Estimates for ideal, clean interfaces

ML-estimated r²SCAN+rVV10 gives the TiAl (101) [P4/mmm]/ErAs (100) [Fm-3m] interface a work of separation per unit area of 1.9 J/m^2.
ML-estimated r²SCAN+rVV10 gives the Pr (0001) [P63/mmc]/ZrRh3 (110) [Pm-3m] interface a work of separation per unit area of 3.95 J/m^2.